Properties predicted by machine learning for real and hypothetical materials (not simulated directly)

Task: estimate the ML-DFT-PBEsol result for the (102) AsCu₂Pb surface (#59).
Answer: work function Φ 4.3 eV

Q: What does ML-DFT-r2SCAN give for a RhSb contact to N-terminated diamond (001)?
A: The interfacial energy σ is 4.2 J/m^2.

Task: estimate the ML-r2SCAN+rVV10 result for Co2Se3 (R-3c) (remark: without LO-TO splitting).
Answer: top zone-centre optical mode 288 cm-1

Q: What does ML-r2SCAN+rVV10 give for the (112) In₄K surface (#125)?
A: The specific surface energy is 0.5 J/m^2.

Task: estimate the ML-DFT-r2SCAN result for AgSr₂Zn (#38).
Answer: rigidity modulus 12 GPa

Task: estimate the ML model of the study of adsorption in HSE06 (starting from r2SCAN's structures) result for the (111) AgLi₂Sn surface (#216).
Answer: H adsorption energy (HSE06) 0.0 eV

Task: estimate the ML-DFT-HSE06 result for Dy₂O₆W (#15) (remark: 4f levels left out).
Answer: estimated band gap 4.2 eV

Q: What does ML-r2SCAN+rVV10 give for amorphous As71Zn26Mg3 oxide (remark: a learned potential made the glass)?
A: The Young's modulus is 53 GPa.

Task: estimate the ML-DFT-r2SCAN result for an AuCu contact to Si (111), with segregated Hf.
Answer: interfacial energy σ 0.4 J/m^2

Task: estimate the ML-r2SCAN+rVV10 result for non-crystalline Si₀.₄Y₀.₃₆B₀.₂₄O₀.₈₁N₀.₅₉ (remark: a learned potential made the glass).
Answer: Young's modulus 110 GPa

Task: estimate the ML-DFT-r2SCAN result for Li₂Se₄SnZr (#127).
Answer: formation enthalpy -1.2 eV per atom

Q: What does ML-DFT-r2SCAN give for the (112) stannite BeCu₂S₄Sn surface?
A: The specific surface energy is 0.5 J/m^2.

Task: estimate the ML model of a learned potential result for amorphous Te33Se67.
Answer: density 4.8 g/cm^3

Task: estimate the ML-DFT-r2SCAN result for Pd₃Rb₂Se₄ (#69).
Answer: incompressibility 21 GPa

Q: What does ML-DFT-PBEsol give for N₂NiZnZr₂ (#136)?
A: The incompressibility is 203 GPa.

Q: What does ML-DFT-r2SCAN give for BF₂₈Ir₃K₁₂ (#71)?
A: The rigidity modulus is 12 GPa.